Predictions of a model fitted to DFT for possibly hypothetical materials (not first-principles results):

Within ML-DFT-r2SCAN, Cu2Ir2Ni (C2/m) is found to have a plasma frequency of 3.99 eV.

Within ML-DFT-r2SCAN, Hf2Ni2P3 (C2/m) is found to have a plasma frequency of 2.56 eV.